Surrogate-model predictions for materials that may not exist:

SrVO2(SeO3)F (Pbca, No. 61), H interstitial (H_i), under the most favorable growth conditions for the defect
functional: ML-r2SCAN with HSE06 band edges
remark: further charges may be stable
formation energy with Fermi level in mid gap: 0.23 eV

Mg2SiO4 (P-3m1, No. 164), N-on-O substitution (N_O), under the most favorable growth conditions for the defect
functional: ML-r2SCAN with HSE06 band edges
remark: further charges may be stable
formation energy with Fermi level in mid gap: 2.65 eV

Zn2Ge2Sb3P (C2, No. 5), Ce-on-Zn substitution (Ce_Zn), under the most favorable growth conditions for the defect
functional: ML-r2SCAN with HSE06 band edges
remark: further charges may be stable
formation energy with Fermi level in mid gap: 2.67 eV

Lu2O3 (Ia-3), interstitial H, in the growth that favours it most
functional: ML-r2SCAN with HSE06 band edges
remark: further charges may be stable
formation energy with Fermi level in mid gap: 1.04 eV

BaYAlTiO6 (Cm, No. 8), vacant Ti site (Va_Ti), under the most favorable growth conditions for the defect
functional: ML-r2SCAN with HSE06 band edges
remark: further charges may be stable
formation energy with Fermi level in mid gap: 2.59 eV

Be4S3Se (P-4m2), interstitial Be, in the growth that favours it most
functional: ML-r2SCAN with HSE06 band edges
remark: further charges may be stable
formation energy with Fermi level in mid gap: 2.88 eV

CsRbZnTiO4 (I-4, No. 82), Fe-on-Ti substitution (Fe_Ti), under the most favorable growth conditions for the defect
functional: ML-r2SCAN with HSE06 band edges
remark: further charges may be stable
formation energy with Fermi level in mid gap: 0.26 eV

BaSr3F8 (Pm-3m), K on Ba's site, in the growth that favours it most
functional: ML-r2SCAN with HSE06 band edges
remark: further charges may be stable
formation energy with Fermi level in mid gap: -1.65 eV

NaYS2 (R-3m, No. 166), Y antisite on the S site (Y_S), under the most favorable growth conditions for the defect
functional: ML-r2SCAN with HSE06 band edges
remark: further charges may be stable
formation energy with Fermi level in mid gap: 1.88 eV

CuSc3O6 (Cmmm, No. 65), In-on-Sc substitution (In_Sc), under the most favorable growth conditions for the defect
functional: ML-r2SCAN with HSE06 band edges
remark: further charges may be stable
formation energy with Fermi level in mid gap: 0.34 eV

SrLa2Al2O7 (I4/mmm, No. 139), Sb-on-O substitution (Sb_O), under the most favorable growth conditions for the defect
functional: ML-r2SCAN with HSE06 band edges
remark: further charges may be stable
formation energy with Fermi level in mid gap: 4.49 eV

HfGe2O6 (C2/c, No. 15), Ge antisite on the Hf site (Ge_Hf), under the most favorable growth conditions for the defect
functional: ML-r2SCAN with HSE06 band edges
remark: further charges may be stable
formation energy with Fermi level in mid gap: 1.09 eV